Throughout this document, values are a machine-learned model's estimates of what the named functional would produce, not calculations or measurements. Some random noise has been added.

The short answer is that the ML-predicted r2SCAN segregation energy (negative when the best interface site is more stable than a site inside the semiconductor) for an interstitial Ag atom sitting between the In film and the Ge(111) surface (remark: an idealized interface) is -2.0 eV.
If you need the binding energy (drop in energy from two distant neutral defects to one neutral pair) for Sc2O3 with the Zn_i defect sitting right next to substitutional C on the O site, ML-predicted HSE06 gives about 4.6 eV.
Using ML-predicted HSE06, we find that the interstitial binding energy (relative to the existing neutral cluster and a distant neutral interstitial, positive if bound) for Ge (Fd-3m) containing a single vanadium interstitial attached to a vacant site bordered by four Bi in substitutional positions is about 0.8 eV.
Based on ML-predicted r2SCAN, the work of separation after relaxation for Cu(001) on W5Si3(101) (W5Si3 structure) with C at a dose of 1.4e15 cm^-2 where the two meet (remark: not checked against measurements) is estimated at 1.9 J/m².
The ML-predicted r2SCAN data give the segregation energy (negative when the best interface site is more stable than a site inside the semiconductor) for an interstitial Hf atom at the interface that Si(111) forms with V3Ge (remark: an idealized interface) as -3.6 eV.
